Surrogate-model predictions

Task: estimate the ML-r2SCAN+rVV10 result for a R-3 ZnPtF6 (01-12)/F-43m ZnS (110) junction.
Answer: work of interfacial separation 0.57 J m⁻²

Task: estimate the ML-r2SCAN+rVV10 result for a P6_3/mmc Mg (10-10)/Pnma TiSi (210) junction.
Answer: work of interfacial separation 1.89 J m⁻²